All results below come from a machine-learned surrogate that estimates what the named method would give; none is a calculation or measurement. Some random noise has been added.

In the case of a pair made of a fluorine interstitial defect and antimony at the oxygen position in tetragonal GeO₂, the pairing energy for neutral pair from neutral constituents (energy cost of separating the pair) from surrogate HSE06 is 3.0 eV.
With exchange and correlation described by surrogate HSE06, the defect-pair binding energy for the Y_Te substitutional defect and a single W adatom side by side in MoTe2 monolayer (remark: all defects neutral) is 1.22 eV.
Note on a pair made of Cl at the N position and O at the N position (ClN–ON) in wurtzite gallium nitride (No. 186): association energy for neutral pair from neutral constituents (isolated defects minus complex) with surrogate HSE06 is 1.2 eV.
Surrogate HSE06 predicts the binding energy of the complex (neutral defects, positive = bound) for a ruthenium–nickel defect pair (Ruᵢ–Niᵢ) in 3C-GaP to be 1.2 eV.
We consider C on Sb's site next to interstitial Na in zinc-blende GaSb (F-43m), for which the surrogate HSE06 binding energy (neutral pair from neutral constituents, > 0 is attractive) is about 0.7 eV.
Note on a defect pair of substitutional Bi on the S site and substitutional P on the S site (Bi_S–P_S) in zincblende zinc(II) sulfide (F-43m, #216): binding energy Eb (positive means attraction) for neutral pair from neutral constituents with surrogate HSE06 is 0.9 eV.
The pairing energy for neutral pair from neutral constituents (> 0 is attractive) that surrogate HSE06 assigns to the Ru–C complex (Ru_Ga–C_As) in CuAu-type InGaAs2 (alloy in an ordered configuration) is 0.7 eV.
Density functional theory with surrogate HSE06 puts the binding energy (positive if they attract) (between neutral defects) for the Au-Fe pair (Au$_\text{i}$–Fe$_\text{i}$) in 3C-CSi at 2.7 eV.
The surrogate HSE06 prediction for the association energy for neutral pair from neutral constituents (isolated defects minus complex) of Se on O's site next to interstitial Zn in cubic Sc2O3 (Ia-3) is about 0.66 eV.
We report the surrogate HSE06 E_bind (energy released on pairing) for neutral pair from neutral constituents for interstitial Fe next to interstitial Sc in InGaZnO4 (P2/m, an ordered alloy) as about -0.4 eV.
Applied to the nitrogen-oxygen pair (N_i–O_i) in diamond (C), surrogate HSE06 gives the E_b for neutral pair from neutral constituents (positive if bound) as about 5.1 eV.
Property: pair binding energy (neutral defects, energy cost of separating the pair); system: an interstitial scandium atom neighboring an interstitial iron atom in alpha-quartz SiO2 (P3221, trigonal); surrogate HSE06 value: 0.80 eV.
The table lists the surrogate HSE06 binding energy Eb for neutral defects (positive = bound) for a F–H defect pair (Fᵢ–Hᵢ) in GaSb as about 1.23 eV.
Surrogate HSE06 | the Se-Li pair (Se_{N}–Li_{i}) in c-boron nitride | Eb (positive if bound) for neutral defects | 0.0 eV
Evaluating the association energy (neutral pair from neutral constituents, energy released on pairing) for Se on C's site next to Sr on Si's site in 3C-SiC (F-43m) with surrogate HSE06 gives 2.6 eV.
Note on interstitial Al neighboring interstitial Cl in rutile TiO<sub>2</sub> (P4<sub>2</sub>/mnm, No. 136): binding energy of the complex (energy released on pairing) for neutral defects with surrogate HSE06 is 3.04 eV.
